Surrogate-model predictions for known or invented materials (not first-principles results).

Task: estimate the ML-r2SCAN result for RuHf$_{15}$Ir$_{16}$ (Fmm2).
Answer: bulk modulus 227 GPa